# Neural-network predictions (not calculations)

At the ML-r²SCAN+U shifted to the HSE06 gap level, Rb₂NbCl₄I₂ (P1̄) shows a refractive index at 589 nm of 2.04.

According to ML-r²SCAN shifted to the HSE06 gap, AlTaO₄ (Pnc2) has a refractive index at 589 nm of 2.07.

According to ML-r²SCAN+rVV10 shifted to the HSE06 gap, Li₄AuBr₃ (R3m) has a refractive index at 589 nm of 2.02.

According to ML-r²SCAN shifted to the HSE06 gap, TaVO₅ (Pnma) has a refractive index at 589 nm of 2.12.

At the ML-r²SCAN shifted to the HSE06 gap level, K₂BiInS₄ (P2/m) shows a refractive index at 589 nm of 2.73.

According to ML-r²SCAN shifted to the HSE06 gap, AgHfF₆ (Fm3̄m) has a refractive index at 589 nm of 1.67.

According to ML-r²SCAN shifted to the HSE06 gap, SrMn₄ZnBS₇ (P1̄) has a refractive index at 589 nm of 2.57.

At the ML-r²SCAN shifted to the HSE06 gap level, Cu₆NbVO₈ (P4̄m2) shows a refractive index at 589 nm of 2.57.

According to ML-r²SCAN shifted to the HSE06 gap, LiAl2AgPbF13 (P42nm) has a refractive index at 589 nm of 1.62.

At the ML-r²SCAN shifted to the HSE06 gap level, perovskite CaTcO₃ shows a refractive index at 589 nm of 2.70.

At the ML-r²SCAN+U shifted to the HSE06 gap level, Na₄CoF₇ (P6̄c2) shows a refractive index at 589 nm of 1.45.

According to ML-r²SCAN+rVV10 shifted to the HSE06 gap, AgAl₅S₈ (P4̄2m) has a refractive index at 589 nm of 2.27.